Values estimated by a neural network for real and hypothetical materials

Calculations on the (101) face of Y2Ir2ZnAl (No. 139) with ML-r2SCAN yield a work function of 3.23 eV.